Estimates for ideal, clean interfaces

Compound & Theory & Work of separation [J/m2] \\
\hline
cubic CsBr(110) deposited on cubic Cu$_{3}$VS$_{4}$(110) & ML-predicted r²SCAN+rVV10 & 0.6 \\
trigonal Ta$_{2}$C(0001) deposited on cubic ZrN(100) & ML-predicted r²SCAN+rVV10 & 2.7 \\